Q: What does ML-HSE06 give for P on Se's site in CaSe3 [P-421m] (remark: further charges may be stable)?
A: The acceptor ionization energy (0/-) is 0.79 eV.

Q: What does ML-r2SCAN with HSE06 band edges give for N on O's site in BeMgP2O7 [P-1] (remark: further charges may be stable)?
A: The acceptor ionization energy (0/-) is 2.78 eV.

Q: What does ML-r2SCAN with HSE06 band edges give for the point defect V_Tb in Pd3Tb2K3S2O14 [Pmc21, No. 26] (remark: further charges may be stable; 4f levels left out)?
A: The acceptor ionization energy (0/-) is 0.71 eV.

Task: estimate the ML-HSE06 result for the point defect N_O in orthorhombic SnCaO3 (remark: further charges may be stable).
Answer: acceptor ionization energy (0/-) 2.58 eV

Task: estimate the ML-r2SCAN with HSE06 band edges result for the point defect Li_Ca in In2CaO4 [Fd-3m, No. 227] (remark: further charges may be stable).
Answer: acceptor ionization energy (0/-) 1.13 eV

Q: What does ML-DD-RSH-CAM give for the point defect C_As in Cu2Mg2Sr3As4 [P-3m1, No. 164] (remark: further charges may be stable)?
A: The acceptor ionization energy (0/-) is 0.02 eV.

Q: What does ML-r2SCAN with HSE06 band edges give for the point defect Si_V in VMgCuO4 [Cmcm, No. 63] (remark: further charges may be stable)?
A: The acceptor ionization energy (0/-) is 0.93 eV.

Task: estimate the ML-r2SCAN+rVV10 with HSE06 band edges result for the point defect Si_Te in SiTe2 [P21/c, No. 14] (remark: further charges may be stable).
Answer: acceptor ionization energy (0/-) 1.15 eV

Q: What does ML-HSE06 give for the point defect Ta_Hf in Hf2Y2O5Se2 [I4/mmm, No. 139] (remark: further charges may be stable)?
A: The acceptor ionization energy (0/-) is 2.87 eV.

Task: estimate the ML-r2SCAN+rVV10 with HSE06 band edges result for the point defect Co_Se in In3Sc2YSe6 [C2/m, No. 12] (remark: further charges may be stable).
Answer: acceptor ionization energy (0/-) 0.11 eV

Task: estimate the ML-r2SCAN with HSE06 band edges result for the point defect C_N in BeSiN2 [Pna21, No. 33] (remark: further charges may be stable).
Answer: acceptor ionization energy (0/-) 2.13 eV

Q: What does ML-r2SCAN with HSE06 band edges give for the point defect V_Ba in BaN6 [P21/m, No. 11] (remark: further charges may be stable)?
A: The acceptor ionization energy (0/-) is 1.13 eV.